Approximate values from a learned model for possibly hypothetical materials:

1. C9H16ClCuNO8 (space group P-1): ML-HSE06 estimated electronic band gap 3.81 eV
2. AlAs0.375P0.375Sb0.25/AlAs0.4375Sb0.5625 on InP(110): ML-HSE06 with spin–orbit coupling (remark: this method failed a lab check) conduction-band edge of AlAs₀.₄₃₇₅Sb₀.₅₆₂₅ above that of AlAs₀.₃₇₅P₀.₃₇₅Sb₀.₂₅ 0.20 eV
3. AgInTe2 (space group I-42d), Ag migration by the vacancy mechanism, charge: 1, path: the easiest: ML-r²SCAN on a learned potential's paths Em 0.74 eV
4. orthorhombic Cs₂MgHfS₄ (space group Fddd): ML-r²SCAN+rVV10 bulk modulus B0 18.3 GPa
5. tetragonal Ba₂Al₆PtO₁₃ (space group P4₂/mnm): ML-r²SCAN modulus of rigidity (G) 65 GPa
6. amorphous Al55Ba27Si18 oxide: ML-r²SCAN+rVV10 (remark: a learned potential made the glass) Young's modulus of elasticity 72 GPa
7. orthorhombic dicalcium cuprate (space group Immm): ML-r²SCAN+rVV10 modulus of rigidity (G) 73 GPa
8. TiGe2N4 (space group Pnma), neutral N vacancy, N-rich: ML-r²SCAN formation enthalpy 2.17 eV
9. tetragonal Nb₄VGe₃ (space group I4/mcm): ML-HSE06 estimated electronic band gap 0.00 eV
10. amorphous Y0.9Ba0.1O1.63Zn0.18 on GaN: ML-r²SCAN with hybrid band edges (remark: a learned potential made the glass; this method failed a lab check) conduction-band offset ΔEc (Y₀.₉Ba₀.₁O₁.₆₃Zn₀.₁₈ minus GaN) 1.26 eV
11. VPd3 on InGaP2(110): ML-r²SCAN interfacial energy per unit area (γ_int) -0.03 J/m²
12. AlSb/Al0.125Ga0.875As0.3125Sb0.6875 on In0.4375Al0.5625As(110): ML-HSE06 with spin–orbit coupling (remark: this method failed a lab check) conduction-band edge of Al₀.₁₂₅Ga₀.₈₇₅As₀.₃₁₂₅Sb₀.₆₈₇₅ above that of AlSb 0.12 eV
13. amorphous Si66Y34 oxynitride with 30% N: ML-r²SCAN (remark: a learned potential made the glass) static dielectric constant 10.4
14. tetragonal Ni₂OCl₂ (space group I4₁/amd): ML-r²SCAN high-frequency dielectric constant ε∞ 4.42
15. trigonal Ca₃Ta₆O₁₁ (space group P3̄m1), Ca and Ta on each other's sites, charge: 0: ML-r²SCAN energy required to interchange two atoms on nearby lattice sites 4.79 eV
16. cubic silver tetracyanoborate (space group P4̄3m): ML-r²SCAN high-frequency dielectric constant ε∞ 2.43